Learned estimates of DFT results for real and hypothetical materials:

Calculations on Mg2Sc4V9P6 [C2/m] with ML-r2SCAN meta-GGA yield an interband ε_2 at 0.75 eV of 39. With ML-r2SCAN meta-GGA, we obtain for NpAg2Si2 [I4/mmm] an interband ε_2 at 0.75 eV of 34. Calculations on ErAgGe [Immm] with ML-r2SCAN meta-GGA yield an interband ε_2 at 0.75 eV of 16. With ML-r2SCAN meta-GGA, we obtain for SrCa2Rh3O8 [R3m] an interband ε_2 at 0.75 eV of 2.6. Calculations on Ba2PtMg6Au [P-1] with ML-r2SCAN meta-GGA yield an interband ε_2 at 0.75 eV of 42. Calculations on Al4V10Ga4Co3Ag10 [Pmmm] with ML-r2SCAN meta-GGA yield an interband ε_2 at 0.75 eV of 43. With ML-r2SCAN meta-GGA, we obtain for Y2Zr2Fe23Co11 [R-3] an interband ε_2 at 0.75 eV of 59. Calculations on Ti3Ru2Sn3 [Cmcm] with ML-r2SCAN meta-GGA yield an interband ε_2 at 0.75 eV of 40. With ML-r2SCAN meta-GGA, we obtain for Y6CN2 [P-31m] an interband ε_2 at 0.75 eV of 19. Calculations on MnV4BMo3Pd3 [Cmc21] with ML-r2SCAN meta-GGA yield an interband ε_2 at 0.75 eV of 78. With ML-r2SCAN meta-GGA, we obtain for Ta4CoZn5 [P4/mmm] an interband ε_2 at 0.75 eV of 42. Calculations on Hf3AuSe8 [R-3m] with ML-r²SCAN+rVV10 yield an interband ε_2 at 0.75 eV of 3.9. With ML-r2SCAN meta-GGA, we obtain for K2Y2S3 [R-3m] an interband ε_2 at 0.75 eV of 10. With ML-r2SCAN meta-GGA, we obtain for Zr2LaNiPt2Al3 [Amm2] an interband ε_2 at 0.75 eV of 30. Calculations on Ba2Au6GaV [C2/m] with ML-r2SCAN meta-GGA yield an interband ε_2 at 0.75 eV of 42. Calculations on CoRhGa2 [Fm-3m] with ML-r2SCAN meta-GGA yield an interband ε_2 at 0.75 eV of 23. With ML-r2SCAN meta-GGA, we obtain for Heusler HoPd2Sn an interband ε_2 at 0.75 eV of 27. With ML-r2SCAN meta-GGA, we obtain for Y3MoAl2 [Cmmm] an interband ε_2 at 0.75 eV of 34. Calculations on Sc4RhSi2Ti [R-3m] with ML-r2SCAN meta-GGA yield an interband ε_2 at 0.75 eV of 38. Calculations on Zr3Pb [I-4] with ML-r2SCAN meta-GGA yield an interband ε_2 at 0.75 eV of 48. Calculations on BiIr3P [P4mm] with ML-r2SCAN meta-GGA yield an interband ε_2 at 0.75 eV of 29. Calculations on LuCo2SiGe [I4/mmm] with ML-r2SCAN meta-GGA yield an interband ε_2 at 0.75 eV of 39. With ML-r2SCAN meta-GGA, we obtain for Pt5Rh4 [I4/mmm] an interband ε_2 at 0.75 eV of 78. With ML-r2SCAN meta-GGA, we obtain for Ba3Al9Ni2Ag9Pd2 [P1] an interband ε_2 at 0.75 eV of 56. Calculations on Mg5Rh4 [I4/mmm] with ML-r2SCAN meta-GGA yield an interband ε_2 at 0.75 eV of 34. With ML-r2SCAN meta-GGA, we obtain for PdRhSb2 [P-3m1] an interband ε_2 at 0.75 eV of 34. Calculations on Sr2Pd6ZnS [R-3m] with ML-r2SCAN meta-GGA yield an interband ε_2 at 0.75 eV of 35. With ML-r²SCAN+rVV10, we obtain for La4Pr2SnSe [P2/m] an interband ε_2 at 0.75 eV of 42. Calculations on SrCoGeSi2 [I4mm] with ML-r2SCAN meta-GGA yield an interband ε_2 at 0.75 eV of 52. With ML-r²SCAN+rVV10, we obtain for Mo3SbSe8 [R-3m] an interband ε_2 at 0.75 eV of 8. Calculations on Mg2NiHg3Sb4 [P-4m2] with ML-r2SCAN meta-GGA yield an interband ε_2 at 0.75 eV of 27. With ML-r2SCAN meta-GGA, we obtain for Hf5Co6Br [Immm] an interband ε_2 at 0.75 eV of 20.